* Nb₃Ta/a-HfO₂ interface: ML-DFT-r2SCAN (remark: a learned potential made the glass) unrelaxed work of separation 3.18 J/m²
* GaCd/a-HfO₂ interface: ML-DFT-r2SCAN (remark: a learned potential made the glass) unrelaxed work of separation 0.67 J/m²
* GaLa/a-HfO₂ interface, with 7 O/nm² at the interface: ML-DFT-r2SCAN (remark: a learned potential made the glass) unrelaxed work of separation 3.23 J/m²
* Ta₃Be/a-SiO₂ interface: ML-DFT-r2SCAN (remark: a learned potential made the glass) unrelaxed work of separation 2.50 J/m²
* GaTi/a-HfO₂ interface, with 2 O/nm² at the interface: ML-DFT-r2SCAN (remark: a learned potential made the glass) unrelaxed work of separation 3.03 J/m²
* BaHf/a-HfO₂ interface, with 7 O/nm² at the interface: ML-DFT-r2SCAN (remark: a learned potential made the glass) unrelaxed work of separation 2.83 J/m²
* Be3Co on amorphous SiO2: ML-DFT-r2SCAN (remark: a learned potential made the glass) unrelaxed work of separation 2.03 J/m²
* AlNb on amorphous HfO2: ML-DFT-r2SCAN (remark: a learned potential made the glass) unrelaxed work of separation 2.15 J/m²
* crystalline MoTiN₂/a-Al₂O₃ interface, with 2 O/nm² at the interface: ML-DFT-r2SCAN (remark: a learned potential made the glass) unrelaxed work of separation 2.74 J/m²
* crystalline Ru₃Al/a-HfO₂ interface: ML-DFT-r2SCAN (remark: a learned potential made the glass) unrelaxed work of separation 1.83 J/m²
* crystalline MoTiC₂/a-ZrO₂ interface: ML-DFT-r2SCAN (remark: a learned potential made the glass) unrelaxed work of separation 1.48 J/m²
* AlLu on amorphous HfO2 with 7 O/nm² between them: ML-DFT-r2SCAN (remark: a learned potential made the glass) unrelaxed work of separation 3.60 J/m²
* Pb₃Mn/a-HfO₂ interface: ML-DFT-r2SCAN (remark: a learned potential made the glass) unrelaxed work of separation 0.26 J/m²
* Mo3Tl on amorphous ZrO2: ML-DFT-r2SCAN (remark: a learned potential made the glass) unrelaxed work of separation 1.02 J/m²
* crystalline V3Ni on amorphous HfO2 with 7 O/nm² between them: ML-DFT-r2SCAN (remark: a learned potential made the glass) unrelaxed work of separation 3.16 J/m²
* Lu₃Tc/a-HfO₂ interface: ML-DFT-r2SCAN (remark: a learned potential made the glass) unrelaxed work of separation 3.70 J/m²
* Ca3Al on amorphous HfSiO4: ML-DFT-r2SCAN (remark: a learned potential made the glass) unrelaxed work of separation 2.71 J/m²
* GaHf on amorphous ZrO2: ML-DFT-r2SCAN (remark: a learned potential made the glass) unrelaxed work of separation 2.77 J/m²
* Ba₃Ni/a-Al₂O₃ interface, with 2 O/nm² at the interface: ML-DFT-r2SCAN (remark: a learned potential made the glass) unrelaxed work of separation 2.30 J/m²
* crystalline W₃Zr/a-HfSiO₄ interface, with 7 O/nm² at the interface: ML-DFT-r2SCAN (remark: a learned potential made the glass) unrelaxed work of separation 1.78 J/m²
* crystalline HfTaC₂/a-HfO₂ interface, with 2 O/nm² at the interface: ML-DFT-r2SCAN (remark: a learned potential made the glass) unrelaxed work of separation 3.92 J/m²
* Nb3Ti on amorphous HfO2: ML-DFT-r2SCAN (remark: a learned potential made the glass) unrelaxed work of separation 3.40 J/m²
* BeHf/a-Al₂O₃ interface: ML-DFT-r2SCAN (remark: a learned potential made the glass) unrelaxed work of separation 3.59 J/m²
* crystalline CrTa/a-SiO₂ interface: ML-DFT-r2SCAN (remark: a learned potential made the glass) unrelaxed work of separation 2.53 J/m²